However they are worded, all statements below give machine-learned estimates of the named method's results, not calculations or measurements. Some random noise has been added.

For a vacancy whose nearest neighbours include four Mg in silicon, the total neutral-cluster binding energy at the estimated HSE06 level of theory is about 6.22 eV.
The segregation energy (minimum dopant energy over interface sites minus its energy within the semiconductor) for one F atom in an interstitial position in the interfacial region of La2O3/Ge (001) (remark: an idealized interface; a learned potential made the glass), according to estimated r²SCAN, is about -2.58 eV.
The short answer is that the estimated HSE06 E_b (neutral pair from neutral constituents, positive = bound) for Zn on In's site next to Zn on In's site in bixbyite In2O3 (Ia-3) is 0.3 eV.
Applied to Fe2P-structured Pd2Si (11-21) coated with Ag (111), with a sheet density of 6.6e14 Zr atoms per cm² at the boundary (remark: this method has passed no lab check, and failed one on pairs that react), estimated r²SCAN+rVV10 gives the interfacial work of separation as 2.8 J/m^2.
Estimated HSE06 predicts the binding energy (positive if they attract) (between neutral defects) for a nearest-neighbor Ta_Ce–Cr_i pair in fluorite CeO2 to be 1.44 eV.
We consider a layer of Co (0001) on a substrate of zircon-structured ScPO4 (100) with O at a coverage of 0.43 ML sandwiched between them (remark: this method failed a lab check: a work of adhesion's change between two substrates), for which the estimated r²SCAN+rVV10 relaxed work of separation is about 0.3 J/m^2.
